Surrogate-model predictions for real and hypothetical materials:

ML-r2SCAN+rVV10 with HSE06 band edges gives cubic InSb(110) grown on tetragonal Sr$_{4}$P$_{2}$O(101) a valence band offset (InSb relative to Sr$_{4}$P$_{2}$O) of 0.53 eV.

ML-r2SCAN+rVV10 with HSE06 band edges predicts that cubic Li$_{2}$S(110) grown on orthorhombic Ca$_{2}$Si(001) has a valence band offset (Li$_{2}$S relative to Ca$_{2}$Si) of -3.27 eV.

ML-r2SCAN+rVV10 with HSE06 band edges predicts that cubic Ge(111) grown on cubic PbS(100) has a valence band offset (Ge relative to PbS) of 0.48 eV.

ML-r2SCAN+rVV10 with HSE06 band edges predicts that rhombohedral Ga$_{2}$O$_{3}$(01$\bar{1}$2) grown on kesterite Cu$_{2}$ZnSnS$_{4}$(100) has a valence band offset (Ga$_{2}$O$_{3}$ relative to Cu$_{2}$ZnSnS$_{4}$) of -2.93 eV.

ML-r2SCAN+rVV10 with HSE06 band edges gives Fm-3m RbBr(110) on F-43m AlSb(100) a valence band offset (RbBr relative to AlSb) of -3.48 eV.

ML-r2SCAN+rVV10 with HSE06 band edges gives rhombohedral LaAlO$_{3}$(01$\bar{1}$2) grown on cubic InP(110) a valence band offset (LaAlO$_{3}$ relative to InP) of -1.87 eV.

ML-r2SCAN+rVV10 with HSE06 band edges gives tetragonal BiOBr(001) grown on orthorhombic CaH$_{2}$(100) a valence band offset (BiOBr relative to CaH$_{2}$) of -1.87 eV.

ML-r2SCAN+rVV10 with HSE06 band edges predicts that rhombohedral Al$_{4}$C$_{3}$(0001) grown on cubic Y$_{3}$Al$_{5}$O$_{12}$(110) has a valence band offset (Al$_{4}$C$_{3}$ relative to Y$_{3}$Al$_{5}$O$_{12}$) of 3.14 eV.

ML-r2SCAN+rVV10 with HSE06 band edges gives tetragonal MgAs$_{4}$(100) grown on orthorhombic Ta$_{3}$N$_{5}$(001) a valence band offset (MgAs$_{4}$ relative to Ta$_{3}$N$_{5}$) of 1.14 eV.

ML-r2SCAN+rVV10 with HSE06 band edges gives R-3 Ba2BiSbO6(01-12) on Pnma CaH2(001) a valence band offset (Ba$_{2}$BiSbO$_{6}$ relative to CaH$_{2}$) of 0.69 eV.

ML-r2SCAN+rVV10 with HSE06 band edges predicts that cubic NaBr(110) grown on cubic ScF$_{3}$(100) has a valence band offset (NaBr relative to ScF$_{3}$) of 3.72 eV.

ML-r2SCAN+rVV10 with HSE06 band edges predicts that rhombohedral KNdS$_{2}$(10$\bar{1}$4) grown on cubic SrO(100) (remark: 4f levels left out) has a valence band offset (KNdS$_{2}$ relative to SrO) of 0.79 eV.

ML-r2SCAN+rVV10 with HSE06 band edges predicts that PbFCl-type BaHCl(001) grown on monoclinic As$_{2}$Te$_{3}$(201), lattice match 2 has a valence band offset (BaHCl relative to As$_{2}$Te$_{3}$) of -1.30 eV.

ML-r2SCAN+rVV10 with HSE06 band edges predicts that monoclinic Li$_{3}$TaO$_{4}$(001) grown on tetragonal SnO$_{2}$(110) has a valence band offset (Li$_{3}$TaO$_{4}$ relative to SnO$_{2}$) of 0.03 eV.

ML-r2SCAN+rVV10 with HSE06 band edges gives cubic RbF(100) grown on hexagonal BN(0001) a valence band offset (RbF relative to BN) of -0.73 eV.

ML-r2SCAN+rVV10 with HSE06 band edges predicts that cubic Rb$_{2}$TeCl$_{6}$(100) grown on cubic InP(110) has a valence band offset (Rb$_{2}$TeCl$_{6}$ relative to InP) of -1.71 eV.